ML-DFT (r2SCAN) gives triclinic LaBeCdGe2As9(110) surface (#2) an ionization energy of 4.8 eV.
ML-hybrid DFT (HSE06) gives C24H16Cl4Hg2N6 (P-1) an estimated band gap of 2.8 eV.